Estimates for ideal, clean interfaces

Formula	Theory	Remark	Work of separation [J/m²]
film of Sb (0001) (R-3m) on ThRh3 (111) (Pm-3m)	ML-predicted r²SCAN+rVV10	-	2.32
R-3m RbHoS2(11-20) on Pmc21 AlGaN2(010) [wurtzite (10-10)]	ML-predicted r²SCAN+rVV10	-	0.95
film of ZrB2 (10-11) (P6/mmm) on CoSi (110) (P2_13)	ML-predicted r²SCAN+rVV10	-	3.14
film of Ta2Se (001) (P4/nmm) on CdZnTe2 (100) (P-4m2) [zincblende (110)]	ML-predicted r²SCAN+rVV10	this method failed a lab check: work of separation	0.29
CoAl(110) on RuO2(110) (rutile structure)	ML-predicted r²SCAN+rVV10	this method has passed no lab check, and failed one on pairs that react	3.07
film of NbC (100) (Fm-3m) on ZnO2H2 (001) (P2_12_12_1)	ML-predicted r²SCAN+rVV10	this method failed a lab check: work of separation	0.97
film of Al (110) (Fm-3m) on ZnPtF6 (01-12) (R-3)	ML-predicted r²SCAN+rVV10	this method failed a lab check: work of separation	1.45
film of Co2FeAl (110) (Fm-3m) on KHoS2 (10-14) (R-3m)	ML-predicted r²SCAN+rVV10	this method failed a lab check: work of separation	1.31
film of Mg (0001) (P6_3/mmc) on CaBr2 (010) (Pnnm)	ML-predicted r²SCAN+rVV10	this method failed a lab check: work of separation	0.15
film of NiGe (101) (Pnma) on ZrO2 (110) (Fm-3m)	ML-predicted r²SCAN+rVV10	this method failed a lab check: work of separation	1.39
film of MoP (0001) (P-6m2) on NdMg2 (100) (Fd-3m)	ML-predicted r²SCAN+rVV10	-	3.2
film of NbGe2 (10-11) (P6_222) on Si2N2O (110) (Cmc2_1)	ML-predicted r²SCAN+rVV10	this method failed a lab check: work of separation	1.62
TiN (001)/KTaO3 (110) stack	ML-predicted r²SCAN+rVV10	this method failed a lab check: a work of adhesion's change between two substrates	1.1
film of ZrRu (110) (Pm-3m) on HfSi2 (010) (Cmcm)	ML-predicted r²SCAN+rVV10	-	4.27
film of ZrN (100) (Fm-3m) on HfZrO4 (001) (P-1) [baddeleyite (001)]	ML-predicted r²SCAN+rVV10	this method failed a lab check: work of separation	2.05
Fm-3m PtIn2(110) on R-3m CsICl2(01-12)	ML-predicted r²SCAN+rVV10	this method failed a lab check: work of separation	0.62
film of Rb2Te (110) (Fm-3m) on Cs2GeF6 (110) (Fm-3m)	ML-predicted r²SCAN+rVV10	-	0.5
Pnma TiSi(110) on R-3 MnTiO3(10-14)	ML-predicted r²SCAN+rVV10	this method failed a lab check: work of separation	1.98
I4/m Nb5Se4(100) on P21/m Ta2Se3(10-1)	ML-predicted r²SCAN+rVV10	-	0.61
film of Mg (10-11) (P6_3/mmc) on Ta2Ni (101) (I4/mcm)	ML-predicted r²SCAN+rVV10	-	2.87
P-6m2 NbN(10-12) on Fd-3m NdMg2(100)	ML-predicted r²SCAN+rVV10	-	3.45
film of PdCoO2 (01-15) (R-3m) on Pm (0001) (P6_3/mmc)	ML-predicted r²SCAN+rVV10	-	4.12
film of W2C (101) (Pbcn) on KNO3 (11-20) (R3m)	ML-predicted r²SCAN+rVV10	this method failed a lab check: work of separation	1.4
I4/m Nb4N5(100) on Pnma PtSi(011)	ML-predicted r²SCAN+rVV10	-	1.94
film of NbGa3 (001) (I4/mmm) on Au (110) (Fm-3m)	ML-predicted r²SCAN+rVV10	-	2.52
film of BaSnO3 (110) (Pm-3m) on KPrS2 (10-14) (R-3m)	ML-predicted r²SCAN+rVV10	-	0.93
film of NaI (100) (Fm-3m) on Si2CN4 (100) (Aea2)	ML-predicted r²SCAN+rVV10	-	0.49
Pd (001)/MoO3 (100) stack	ML-predicted r²SCAN+rVV10	this method failed a lab check: a work of adhesion's change between two substrates	0.98
film of VTc (110) (Pm-3m) on Cu (111) (Fm-3m)	ML-predicted r²SCAN+rVV10	-	3.95
film of TaC (100) (Fm-3m) on Bi2Te2Se (0001) (R-3m)	ML-predicted r²SCAN+rVV10	this method failed a lab check: work of separation	0.66
film of Ta (100) (Im-3m) on KTaO3 (110) (Pm-3m)	ML-predicted r²SCAN+rVV10	this method failed a lab check: work of separation	2.14
film of Al (100) (Fm-3m) on BiInO3 (110) (Pna2_1)	ML-predicted r²SCAN+rVV10	this method failed a lab check: work of separation	1.06